Q: What does ML-DFT-r2SCAN give for Hf5Si3 on a Ga2AsSb(001) substrate?
A: The interfacial energy σ is 0.42 J m-2.

Q: What does ML-DFT-r2SCAN give for Cs4Rb4VMoF20 (C2) (T = 300 K)?
A: The lattice thermal conductivity κ_l in the absence of isotopic disorder is 0.44 W/m-K.

Task: estimate the ML-DFT-HSE06 result for an iron antisite on the boron site (Fe_B) in CuFe(BO3)2 (R-3) (remark: further charges may be stable).
Answer: charge-state transition level (+1/0) referenced to the VBM 0.48 eV

Q: What does ML-DFT-HSE06 give for Ge13H17WO3S3 (P-1)?
A: The predicted energy gap is 1.45 eV.